These notes report only estimates from a machine-learned model of what the named methods would give, not calculations or measurements. Some random noise has been added.

At the estimated HSE06 level, the total binding energy (neutral cluster relative to all its separate neutral parts, positive if bound) for a cluster of two Te and two Si substituted next to a vacancy in germanium is 4.80 eV.
For reference, the estimated HSE06 interstitial detachment energy (cost of moving the added interstitial far from the cluster, all species neutral) for a single Cu interstitial trapped by a monovacancy with two C substituted in its first shell in silicon is 3.58 eV.
The estimated r2SCAN+rVV10 interfacial work of separation (both surfaces relaxed, impurity retained by the one that binds it more strongly) for the Au(001)/B-ended aluminium diboride-type NbB2(0001) boundary decorated with an amount of B equivalent to 1/2 ML (remark: this method has passed no lab check, and failed one on pairs that react) is 2.28 J/m².
Entry for a complex of one vacancy and three S and one Mg on adjoining lattice sites in silicon: estimated HSE06 total neutral-cluster binding energy = 10.0 eV.
In the case of the complex formed when one Nb atom in an interstitial position joins a vacant site bordered by two Se in substitutional positions in germanium, the interstitial binding energy (relative to the existing neutral cluster and a distant neutral interstitial, positive if bound) from estimated HSE06 is 1.7 eV.
The table lists the estimated r2SCAN+rVV10 film-substrate work of separation (including relaxation, with the impurity remaining on the surface where it is more stable) for Ag(111) deposited over a sheet density of 5.8e14 H atoms per cm² on Al2O3(0001) (corundum structure) (remark: this method failed a lab check: a work of adhesion's change between two substrates) as 0.9 J/m2.
The estimated HSE06 number for the pair binding energy of interstitial F and the Nb_Al substitutional defect side by side in α-Al2O3 (remark: all defects neutral) is about 6.82 eV.
Density functional theory with estimated HSE06 puts the pair binding energy (neutral charge states, negative if unbound) for the nearest-neighbour configuration of the Hf monovacancy and an interstitial Cu atom in HfO2 (Pca21) at 8.0 eV.
With exchange and correlation described by estimated r2SCAN, the relaxed interfacial work of separation for TiN(001) in contact with anti-CdI2-type Ta2C(01-11) across an interface containing Cl at a coverage of 0.29 ML (remark: not checked against measurements) is 0.19 J/m2.
For the neutral-pair binding energy for substitutional Cl on the Si site directly beside interstitial Al in Si (Fd-3m), the estimated HSE06 value is about 3.28 eV.
What does estimated r2SCAN give for the relaxed separation energy per unit area of Mg-ended aluminium diboride-type MgB2(0001) coated with AgMg(110), with F at a coverage of 1/4 ML at the boundary (remark: not checked against measurements)? 1.4 J/m2.
The estimated HSE06 binding energy (separated minus paired, all defects neutral) for SiGe containing Au occupying one Si site and the Zr-on-Ge substitution as nearest neighbours is about 1.0 eV.
With estimated r2SCAN+rVV10, the relaxed separation work (lower of the values for leaving the impurity on the film or on the substrate) for an interface holding a sheet density of 1.3e15 Mn atoms per cm² between Ru(0001) and In2O3(0001) (corundum structure) (remark: this method failed a lab check: a work of adhesion's change between two substrates) is about 4.1 J/m².
If you need the association energy (energy released on pairing, with all species neutral) for the O_i defect with a single Cr interstitial as its nearest neighbour in zinc-blende AlAs, estimated HSE06 gives 1.6 eV.
Within the estimated r2SCAN approximation, the segregation energy (best interface site versus semiconductor bulk, negative values favour pile-up) for a substitutional C atom at the interface between Tl and SiGe(110) (remark: an idealized interface) takes the value about -0.2 eV.
